## Ti2Pd3 on c-BN(001)
ML-r2SCAN with HSE06 band edges results
remark: this method failed a lab check
electron barrier: 3.17 eV

## ZrNi3 on O-terminated diamond(110)
ML-r2SCAN with HSE06 band edges results
remark: this method failed a lab check
electron barrier: 3.65 eV

## ScPt on 6H-SiC(000-1)
ML-r2SCAN with HSE06 band edges results
remark: this method failed a lab check
electron barrier: 1.46 eV

## ZnO(000-1) covered by VIr
ML-r2SCAN with HSE06 band edges results
remark: this method failed a lab check
electron barrier: 0.03 eV

## AlGaN<sub>2</sub>(10-10) covered by LaZn<sub>4</sub>
ML-r2SCAN with HSE06 band edges results
remark: this method failed a lab check
electron barrier: 1.86 eV

## Ni3Si on CdS(10-10)
ML-r2SCAN with HSE06 band edges results
remark: this method failed a lab check
electron barrier: 0.28 eV

## GaN(000-1) covered by CaSi
ML-r2SCAN with HSE06 band edges results
remark: this method failed a lab check
electron barrier: 1.20 eV

## O-terminated diamond(110) covered by ErAs
ML-r2SCAN with HSE06 band edges results
remark: this method failed a lab check; 4f levels left out
electron barrier: 3.36 eV